crystal & symmetry & case & method & remark & result \\
\hline
orthorhombic Y$_2$MgS$_4$ & Pnma, No. 62 & (001) slab & an ML model of the study of adsorption in HSE06+D4 (starting from r²SCAN's structures) & - & S* adsorption energy ΔE$_{ads}$ (hybrid DFT, HSE06+D4) 0.30 eV \\
tetragonal Co$_2$Ni$_3$Cu & P4/mmm, No. 123 & (100) slab & ML-r²SCAN & - & vacuum work function 4.44 eV \\
orthorhombic CaIrIn$_2$ & Cmcm, No. 63 & (025) slab & ML-RPBE & - & ΔE_N (RPBE) 0.33 eV \\
cubic manganese (Mn) & P4$_1$32, No. 213 & dilute limit of Ca doping & ML-r²SCAN & - & heat of solution with respect to the pure elemental solute 1.67 eV \\
orthorhombic Pb$_3$O$_4$(110)/tetragonal BaWO$_4$(001) junction & - & - & ML-r²SCAN+rVV10 & this method failed a lab check & interfacial work of separation 0.38 J/m² \\
Sr4CoF10 & Pc & - & ML-r²SCAN+U & - & CBM effective mass 46 mₑ \\
orthorhombic Na$_2$PdSe$_2$ & Cmc2$_1$, No. 36 & at a temperature of 300 K & ML-r²SCAN & - & monoisotopic lattice thermal conductivity 1.70 W/m-K \\
amorphous SnGe$_6$S$_3$ & - & - & ML-r²SCAN+rVV10 & a learned potential made the glass & mass per unit volume 4.60 g cm⁻³ \\
InGaAs (25% In)/In$_{0.4375}$Al$_{0.375}$Ga$_{0.1875}$As$_{0.5}$P$_{0.5}$ heterojunction on InAs$_{0.0625}$P$_{0.9375}$(110) & - & - & ML-HSE06 + SOC & this method failed a lab check & valence band step from In$_{0.4375}$Al$_{0.375}$Ga$_{0.1875}$As$_{0.5}$P$_{0.5}$ to In$_{0.25}$Ga$_{0.75}$As 0.38 eV \\
MgSSe (62.5% Se)/InAlAs (93.75% In) heterojunction on Zn$_{0.125}$Cd$_{0.875}$Te(001) & - & - & ML-HSE06 + SOC & this method failed a lab check & valence band step from In$_{0.9375}$Al$_{0.0625}$As to MgS$_{0.375}$Se$_{0.625}$ -1.57 eV \\
IrW23N48 & C222 & - & ML-r²SCAN & - & bulk resistivity at room temperature 86 μΩ cm \\
amorphous Pb$_{33.1}$Al$_{13.5}$O$_{53.4}$ & - & - & ML-r²SCAN+rVV10 & a learned potential made the glass & Young's modulus 39.6 GPa \\
trigonal Na$_4$I$_3$BrF$_{16}$ & P-3m1, No. 164 & - & ML-r²SCAN & - & bulk modulus K 26.1 GPa \\
hexagonal LaRh$_3$Pt$_2$ & P6/mmm, No. 191 & - & ML-r²SCAN & - & ω$_p$ 4.98 eV \\
film of YRh on Si(111) & - & - & ML-r²SCAN & - & interface energy -0.47 J/m² \\
C18H14ClNO & P21 & - & ML-r²SCAN+rVV10 & - & CBM effective mass 6.6 mₑ \\